According to ML-r2SCAN meta-GGA, Co5Cu2Cr in I4/mmm has an ε″ (interband, 0.5 eV) of 79.

At the ML-r2SCAN meta-GGA level, BaMg9Bi2 in I41/amd shows an ε″ (interband, 0.5 eV) of 87.

At the ML-r2SCAN meta-GGA level, La6NiSe2Pt in R3 shows an ε″ (interband, 0.5 eV) of 68.

At the ML-r2SCAN meta-GGA level, CoVNbTa in Cmmm shows an ε″ (interband, 0.5 eV) of 86.

At the ML-r2SCAN meta-GGA level, La12Cu6Al in Im-3 shows an ε″ (interband, 0.5 eV) of 92.

According to ML-r2SCAN meta-GGA, Hf3AuAs2 in Immm has an ε″ (interband, 0.5 eV) of 43.6.

According to ML-r2SCAN meta-GGA, Nb2PtAu in Cmmm has an ε″ (interband, 0.5 eV) of 55.

According to ML-r2SCAN meta-GGA, Cu3Ag4MgCa2 in P-4m2 has an ε″ (interband, 0.5 eV) of 91.

At the ML-r2SCAN meta-GGA level, Sc4AsS3 in I4/mmm shows an ε″ (interband, 0.5 eV) of 14.0.

At the ML-r2SCAN meta-GGA level, PdLa2AsGe4 in P-6c2 shows an ε″ (interband, 0.5 eV) of 55.

According to ML-r2SCAN meta-GGA, FeAl2NbB2 in P4/mmm has an ε″ (interband, 0.5 eV) of 31.3.

According to ML-r2SCAN meta-GGA, Mo4Cu3Zn2Ti3 in P4/n has an ε″ (interband, 0.5 eV) of 77.

According to ML-r2SCAN meta-GGA, ordered Ba0.25Sr0.75Al2 in P3m1 has an ε″ (interband, 0.5 eV) of 85.

At the ML-r2SCAN meta-GGA level, InZn2Mn4Pb in R-3m shows an ε″ (interband, 0.5 eV) of 64.

According to ML-r2SCAN meta-GGA, AuFe2O4 in I4/mmm has an ε″ (interband, 0.5 eV) of 7.5.

At the ML-r2SCAN meta-GGA level, CuAg11Ba in C2/m shows an ε″ (interband, 0.5 eV) of 105.